Estimates, from a fitted model

For each compound: ML-estimated volume per atom [Å³]; ML-estimated melting point [kelvin]
Cd2B3H8C6BrO6: 12.0, 589
RbPS3: 27, 733
Pr2Mg3Bi4S12: 23, 1300
KSbP2SO4: 19.0, 804
CsFeO2 (C2/c): 18.7, 1510
BaSn0.8Ge0.2S2: 28, 1257
B2H7I10OF2: 26, 364
LaIn3Pd2: 22, 1516
DyPdSi2: 17.5, 1696
Hg3Tb2(SCl4)2: 27, 837
C8Li8CuF6O4P: 11.5, 782
LaIn3(AlO3)4: 10.8, 1885
Cs6MnCl8 (Fm-3m): 37, 859
LiNdCr2O8: 13.5, 1274
HgO4C4(NI)2: 21, 483
TbNAu3: 17.2, 1384
Zr0.95Si0.05Ge3C2N2O9: 16.0, 1184
MgSr2S6C6O6: 17.0, 795
Na3ZnC2BrO6: 14.2, 969
Y4MnS6O: 20, 1735
PrMoGe3: 19.0, 1551
NiAg2WO5: 12.6, 1195
LaSiBiO5: 13.9, 1653
P6PbO11 (P6_3/mmc): 14.6, 826
Na2P2O7: 13.0, 894
Au3TeS3Cl: 24, 722
CsLaTiO4: 16.7, 1691
Ce3BC2Br2: 21, 1764
Mn0.05Sc0.95H8N3F6: 9.0, 475
CoSbTe2O8: 13.1, 1191
Ta0.5Ni0.5: 14.3, 1843
KLi4Se3: 21, 1192